Surrogate-model predictions

TaN(10-11) [P-6m2]/YB4(100) interface | estimated r²SCAN+rVV10 | work of separation 3.79 J m-2
Be(0001) on a Ta-terminated TaN(0001) (tungsten carbide structure) substrate | estimated r²SCAN+rVV10 (remark: this method has passed no lab check, and failed one on pairs that react) | work of separation 5 J m-2
Sc2C(0001)/ScSb(100) interface | estimated r²SCAN+rVV10 | work of separation 2.2 J m-2
CoSn2(100)/KPrO2(0001) interface | estimated r²SCAN+rVV10 (remark: this method failed a lab check: work of separation) | work of separation 0.58 J m-2
La(001) on a Ca-terminated CaZrO3(010) (orthorhombic perovskite structure) substrate | estimated r²SCAN+rVV10 (remark: this method failed a lab check: a work of adhesion's change between two substrates) | work of separation 1.1 J m-2
monoclinic MoO2(100)/LaH2(110) interface | estimated r²SCAN+rVV10 | work of separation 1.77 J m-2
Ni3Sn4(001)/InTe(111) interface | estimated r²SCAN+rVV10 | work of separation 1.27 J m-2
F-43m ScNiBi(100) on I-42m Cu2HgSiTe4(001) | estimated r²SCAN+rVV10 | work of separation 1.92 J m-2
IrGe(011)/Ni2Si(100) interface | estimated r²SCAN+rVV10 | work of separation 3.1 J m-2
CoGe2(110)/MnIr(101) interface | estimated r²SCAN+rVV10 | work of separation 3.41 J m-2
Pm-3m TbHg(110) on Fd-3m ZrMo2(100) | estimated r²SCAN+rVV10 | work of separation 3.12 J m-2
P4/mmm CuAu(110) on Pnnm Bi2O2S(110) | estimated r²SCAN+rVV10 (remark: this method failed a lab check: work of separation) | work of separation 0.83 J m-2
Pnma TiSi(001) on P63/mmc Mg(10-11) | estimated r²SCAN+rVV10 | work of separation 1.83 J m-2
LiB3O5(100)/MnO2(100) interface | estimated r²SCAN+rVV10 | work of separation 1.34 J m-2
CuZn(110) on a PbF2(111) (fluorite structure) substrate | estimated r²SCAN+rVV10 (remark: this method failed a lab check: a work of adhesion's change between two substrates) | work of separation 0.57 J m-2
RuO2(110)/RuAl(100) interface | estimated r²SCAN+rVV10 | work of separation 3.3 J m-2
Fm-3m Ni(111) on P-31m Li2ZrF6(10-11) | estimated r²SCAN+rVV10 (remark: this method failed a lab check: work of separation) | work of separation 0.37 J m-2
SrAg5(10-10)/Pt3Ge(211) interface | estimated r²SCAN+rVV10 | work of separation 2.68 J m-2
Pb(111) on SrMoO4(112) (scheelite structure) | estimated r²SCAN+rVV10 (remark: this method failed a lab check: a work of adhesion's change between two substrates) | work of separation 0.41 J m-2
Ag(001) on a ZrSi(111) (FeB structure) substrate | estimated r²SCAN+rVV10 (remark: this method has passed no lab check, and failed one on pairs that react) | work of separation 2.17 J m-2
NbRh3(100)/BaAu2P4(111) interface | estimated r²SCAN+rVV10 (remark: this method failed a lab check: work of separation) | work of separation 2.77 J m-2
Fd-3m Ti2C(110) on P4/mbm Mo3B2(110) | estimated r²SCAN+rVV10 | work of separation 6.35 J m-2
R-3m RbDyO2(10-14) on I-42d CuGaS2(110) | estimated r²SCAN+rVV10 | work of separation 0.79 J m-2
Ni(111) on a Ta2O5(100) (B-type pentoxide structure) substrate | estimated r²SCAN+rVV10 (remark: this method failed a lab check: a work of adhesion's change between two substrates) | work of separation 1.22 J m-2
PaAs2(001)/In(001) interface | estimated r²SCAN+rVV10 | work of separation 0.82 J m-2
Gd2Ti2O7(110)/InP(110) interface | estimated r²SCAN+rVV10 | work of separation 0.65 J m-2
Ti2GaC(10-10)/YSb(100) interface | estimated r²SCAN+rVV10 | work of separation 1.21 J m-2
CuAu(101) on RuB2(110) (ruthenium diboride structure) | estimated r²SCAN+rVV10 (remark: this method has passed no lab check, and failed one on pairs that react) | work of separation 2.93 J m-2
Ta2B(101)/NaInS2(10-14) interface | estimated r²SCAN+rVV10 (remark: this method failed a lab check: work of separation) | work of separation 2.26 J m-2
C2/m TaSb2(10-1) on Fd-3m LaRh2(100) | estimated r²SCAN+rVV10 | work of separation 2.56 J m-2
Nb(110)/Ag(110) interface | estimated r²SCAN+rVV10 | work of separation 2.86 J m-2
Sb(0001)/AuI(001) interface | estimated r²SCAN+rVV10 (remark: this method failed a lab check: work of separation) | work of separation 0.21 J m-2